ML-r2SCAN gives hexagonal Ti2AgAs2 (space group P63/mmc) a predicted band gap of 0.00 eV. ML-r2SCAN gives BaLaMg2Ir (space group P4/mmm) a plasma frequency of 3.28 eV. ML-r2SCAN with HSE06 band edges gives substitutional Pd on the O site (Pd_O) in monoclinic YScO2(O2) (space group Cm) (remark: further charges may be stable) a transition level above valence band (0/-1) of 3.14 eV. ML-HSE06 predicts that RbYHf2O6 (space group C2/m) has an electronic permittivity of 3.18. ML-PBE0 predicts that AcFeMoO6 (space group P2/m) (remark: without LO-TO splitting) has a highest zone-center phonon of 840 cm-1. ML-r2SCAN gives an isolated Al impurity in hexagonal zirconium (space group P63/mmc) a heat of solution from its element of -0.83 eV. ML-r2SCAN predicts that tetragonal SrNpPb4F14 (space group I4/mmm) has a predicted band gap of 1.64 eV. ML-r2SCAN predicts that the (20-1) monoclinic Zr2RhGe2 surface (space group C2/m) has a work function of 3.54 eV.